Machine-learning estimates, not calculations

| formula | theory | remark | work of interfacial separation [J/m²] |
|---|---|---|---|
| tetragonal MoO2(101) with a cubic PrB6(111) overlayer | estimated r²SCAN+rVV10 | - | 2.1 |
| CsCl-type SmRh(111) with a rhombohedral PdCoO2(0001) overlayer | estimated r²SCAN+rVV10 | - | 4.6 |
| Im-3m W(110) on Fm-3m Ni(100) | estimated r²SCAN+rVV10 | - | 5.3 |
| tetragonal Sn(100) with a hexagonal MoC(10-10) overlayer | estimated r²SCAN+rVV10 | - | 1.9 |
| zinc-blende ZnTe(110) with an orthorhombic ZrSi(001) overlayer | estimated r²SCAN+rVV10 | this method failed a lab check: work of separation | 1.1 |
| Pa-3 PdAs2(111) on Fddd TiGe2(010) | estimated r²SCAN+rVV10 | - | 2.3 |
| cubic LaZn(110) with a tetragonal TiAl(101) overlayer | estimated r²SCAN+rVV10 | - | 2.4 |
| layered antiperovskite Na4OI2(001) with a Ruddlesden-Popper Ba2ZrS4(001) overlayer | estimated r²SCAN+rVV10 | - | 0.2 |
| P21/c MoO2(010) on P63/mmc GaS(0001) | estimated r²SCAN+rVV10 | this method failed a lab check: work of separation | 0.2 |
| rhombohedral LiRhO2(10-14) with a tetragonal AgInS2(110) overlayer | estimated r²SCAN+rVV10 | - | 1.2 |
| fcc Cu(100) with a cubic PtSn2(110) overlayer | estimated r²SCAN+rVV10 | - | 2.3 |
| P42/mnm CrO2(110) on P3m1 CuScS2(11-20) | estimated r²SCAN+rVV10 | this method failed a lab check: work of separation | 1.6 |
| hexagonal Re(0001) with a trigonal HfTe2(0001) overlayer | estimated r²SCAN+rVV10 | - | 1.2 |
| fcc Cu(100) with a fcc Pd(110) overlayer | estimated r²SCAN+rVV10 | - | 3.4 |
| cubic Mo3Ge(111) with a tetragonal ZrS(001) overlayer | estimated r²SCAN+rVV10 | - | 2.2 |
| cubic NaBr(100) with a L12 VIr3(100) overlayer | estimated r²SCAN+rVV10 | this method failed a lab check: work of separation | 0.6 |